Estimated by a model fitted to DFT

the ZrIr₃(111) (Pm3̄m)/samarium(0001) (P6₃/mmc) interface was studied in surrogate r2SCAN+rVV10, where its ideal work of separation equals 3.96 J/m2.